ML-r2SCAN shifted to the HSE06 gap gives Nb2Ni2AlSb (space group I-42d) an optical birefringence (λ → ∞) of 0.0218.
ML-DFT (r2SCAN) gives Ba$_{2}$Mg (space group I4/mmm) a width of the hyperbolic region of 0.000 eV.